Estimates, from a fitted model

For each compound: ML-estimated static dielectric constant; ML-estimated Young modulus [GPa]; ML-estimated fundamental gap [eV]; ML-estimated atomic volume [Å³/atom]; ML-estimated formation enthalpy [eV atom⁻¹]
B3LaHg4O10 11 66 3.1 13.60 -1.87
LaTaTiS6 42 69 0.8 21.6 -1.59
barium tin oxide (Ba4SnO6) 19 100 3.6 17.97 -2.75
Sr3Zn3As4O16 10 91 4.3 13.62 -2.17
ytterbium titanium niobium oxide (YbTiNbO6) 27 201 3.9 11.75 -3.36
Rb2Ba2O3 17 39.6 3.0 24.3 -2.13
lead manganite 69 130 1.6 12.13 -1.62
RbAsSe2O7 9 52 4.5 15.53 -1.31
BaNd2Si3Bi2O13 19 125 3.6 14.03 -2.89
cesium zinc oxide (Cs6Zn2O5) 11 27.4 3.1 25.4 -1.51
Ca2GdS6Ta (space group I4/m, #87) 26 83 1.7 22.1 -1.93
rubidium strontium fluoride 7.1 55 10.3 20.1 -3.67
europium molybdenum fluoride (EuMoF9) 5.8 38.0 3.9 14.74 -3.08
magnesium strontium iron oxide (MgSr2FeO4) 13 154 2.1 13.69 -2.68
CuMgNb2O7 17 168 2.5 11.48 -2.58
silver tantalum niobium oxide (AgTa0.23Nb0.77O3) 230 159 2.8 12.23 -2.10
Nd2Ga4CoSe4S6 13 65 1.8 22.5 -1.24
gadolinium iron sulfide (GdFeS3) 22 93 0.8 19.33 -1.45
K4W2SCl10 7.2 22.1 1.4 26.8 -1.62
GeNi2S4 13 101 1.1 16.72 -0.50
Ba2DyNbCe0.0054Pr0.0126O6.04 41 202 3.8 15.13 -3.42
terbium manganese selenide (TbMnSe3) 19 74 0.8 22.5 -1.42
bismuth niobium oxide (Bi3NbO7) 78 110 2.7 14.65 -1.79
Ca2Hg(ClO)2 11 64 3.4 18.51 -2.36
HfAl4Ge3C7 19 231 1.4 12.41 -0.09
thulium titanium niobium oxide (TmTiNbO6) 25 188 3.6 11.76 -3.37
KFeH2CO5 9 57 2.7 11.28 -1.57
Pb2CaTeO6 40 125 2.9 14.22 -1.73
CaEu2AlFeO7 19 200 2.4 11.84 -3.11
GaCl3O9 6.1 34.5 6.7 14.46 -0.38
Tl3PS3 24 16.6 2.0 26.1 -0.39
Ca2As3HO9 9 85 4.9 12.96 -2.07